Surrogate-model predictions

compound; space group; case; theory; result
4H-SiC; P63mc; Cd on C's site next to interstitial C; estimated HSE06; binding energy (positive if they attract) (Cd_C(-1) + C_i(+1) → Cd_C–C_i(0)) 3.03 eV
monoclinic hafnium dioxide; P2_1/c, monoclinic; nitrogen atom occupying an oxygen lattice site complexed with a nitrogen atom occupying an oxygen lattice site; ML-HSE06; binding energy (positive if they attract) (N_O(-1) + N_O(-1) → N_O–N_O(-2)) -0.29 eV